Approximate values: calculated results with some random noise added.

For the Hg0.4375Zn0.25Cd0.3125Se–Cd0.25Mg0.75Se0.625Te0.375 heterointerface on a (001) ZnTe substrate, the approximate HSE06+SOC hole barrier from the first layer into the second is 0.07 eV.
The approximate r2SCAN+rVV10 with HSE06 band edges value of the hole barrier for P63/mmc Mo2GaC(0001) on an I41/a CaMoO4(101) substrate (remark: this method failed a lab check: a barrier's change between two metals on one substrate) is 3.74 eV.
[approximate r²SCAN] The unrelaxed work of separation for Cr3Mo deposited on a-ZrO2 (remark: a learned potential made the glass) is about 3.23 J/m².
We report the approximate r2SCAN+rVV10 work of separation for I4/mcm Ta5Si3(110) on Fm-3m PaN(110) as 3.24 J/m².
The approximate r2SCAN+rVV10 result for the work of separation of Ni(001) on V-ended V3Si(111) (A15 structure) (remark: this method failed its lab check) is 5.02 J/m².
Q: What is the approximate HSE06+SOC shift of the electron barrier for a substitutional gallium impurity at the a-Ti0.62(Si,Ge)0.38-on-Si0.5Ge0.5 contact (sample 1, atomic plane 3, Si site 1, first shell of 2 Ge and 2 Si)? A: 0.52 eV.
Next is the (Mg_C–Mg_C) defect complex in diamond (carbon) (remark: Mg_C–Mg_C(+2) is lower with its parts further apart; Mg_C–Mg_C(+2) may not be converged; a lower state of Mg_C–Mg_C(+2) may be missing), where approximate HSE puts the metastable transition level below conduction band (+2/+1) at about 3.12 eV.
At the approximate r²SCAN level, the partition energy (inside Ge less inside Si0.25Ge0.75) for Te in place of Ge or Si at the interface of Ge on Si0.25Ge0.75(001) (1.59×10¹⁴ per cm²) (remark: the alloy is an ordered stand-in) is 0.0 eV.
